Learned estimates of DFT results for materials that may not exist (not first-principles results)

When IrPtSn2 [Pmma] is calculated with ML-r2SCAN, the bulk modulus B_0 is 153 GPa.